NaSrGa₃P₄ (#8) by ML-DFT-r2SCAN => formation energy -0.7 eV/atom